Machine-learning estimates for materials that may not exist (not first-principles results).

At the ML-r2SCAN meta-GGA level, BaCu5BrP2 (Pbam, #55) shows a plasma frequency of 2.2 eV.
According to ML-PBEsol + SOC, La3Y2Te4C (Amm2, #38) has a resistivity ρ at 300 K of 81 μΩ·cm.
According to ML-r2SCAN meta-GGA, the (311) surface plane of Al2OsPt15Rh4 (F-43m, #216) has a WF of 5.2 eV.
According to ML-r2SCAN meta-GGA, a gallium-for-phosphorus substitution in InP (F-43m, #216) (remark: further charges may be stable) has a (0/-1) charge transition level above the VBM of 0.7 eV.